ML-r2SCAN+rVV10 with HSE06 band edges predicts that I4/m Ti5Se4(100) on R-3c LaAlO3(10-14) (remark: this method failed a lab check) has an electron barrier of 0.88 eV.